Estimates for ideal, clean interfaces

[ML-predicted r2SCAN+rVV10] bismuth iridate (100)/CuAu(001): ideal work of separation = 2 J/m^2
[ML-predicted r2SCAN+rVV10] Pmmn Cu3Al(001) on P63/m Nb3S4(11-20): ideal work of separation = 1.2 J/m^2
[ML-predicted r2SCAN+rVV10] Pm-3n Mo3Si(110) on P3121 BeF2(10-10) (remark: this method failed a lab check: work of separation): ideal work of separation = 1 J/m^2
[ML-predicted r2SCAN+rVV10] zinc germanium phosphide (110)/HfGeTe₄(010): ideal work of separation = 0.4 J/m^2